Output of a DFT surrogate for known or invented materials (not calculations):

Ca$_6$ZrO$_8$ [No. 225], neutral oxygen monovacancy, O-rich by ML-HSE06 -> E$_{form}$ 7.03 eV
NaGaGeSe$_4$ [No. 82], neutral sodium monovacancy, Na-rich by ML-r2SCAN+rVV10 -> E$_{form}$ 3.17 eV